Surrogate-model predictions

We ran ML-estimated r²SCAN+rVV10 on P42/mnm CoGa3(100) on P4/mmm TiAl(110) and found that its work of separation is 3.2 J/m².
We ran ML-estimated r²SCAN+rVV10 on the rhombohedral BaSnF6(11-20)/monoclinic PrCuS2(001) interface and found that its work of separation is 0.6 J/m².
We ran ML-estimated r²SCAN+rVV10 on the tetragonal Zr3Si(100)/cubic ZrMo2(100) interface and found that its work of separation is 4.4 J/m².
We ran ML-estimated r²SCAN+rVV10 on the orthorhombic ZrSi2(010)/tetragonal RbAlF4(100) interface (remark: this method failed a lab check: work of separation) and found that its work of separation is 0.8 J/m².
When the cubic CaTe(100)/orthorhombic CaCl2(100) interface is calculated with ML-estimated r²SCAN+rVV10, the work of separation is 0.3 J/m².
When the orthorhombic Ti3B4(001)/orthorhombic BaZnOS(110) interface is calculated with ML-estimated r²SCAN+rVV10 (remark: this method failed a lab check: work of separation), the work of separation is 2.8 J/m².
When the tetragonal Gd2BiO2(001)/tetragonal Cu2CdGeTe4(001) interface is calculated with ML-estimated r²SCAN+rVV10 (remark: this method failed a lab check: work of separation), the work of separation is 2.2 J/m².
When P6/mmm LaCu2(0001) on Im-3m W(100) is calculated with ML-estimated r²SCAN+rVV10, the work of separation is 4.3 J/m².
When La(111) on SiO2(110) (rutile structure) is calculated with ML-estimated r²SCAN+rVV10 (remark: this method failed a lab check: a work of adhesion's change between two substrates), the work of separation is 1.6 J/m².